Machine-learning estimates, not calculations

Task: estimate the ML-predicted r2SCAN+rVV10 result for monoclinic tantalum diantimonide (10-1) grown on cubic hafnium carbide (100).
Answer: ideal work of separation 0.9 J m⁻²

Q: What does ML-predicted r2SCAN+rVV10 give for orthorhombic YGe(010) grown on hexagonal ZrNi$_3$(10-10)?
A: The ideal work of separation is 3.2 J m⁻².